Estimated by a model fitted to DFT

Within estimated r2SCAN+rVV10, Pt(111) (Fm-3m) on a NaNO3(10-11) (R-3c) substrate (remark: this method failed a lab check: work of separation) is found to have a work of separation of 0.47 J/m².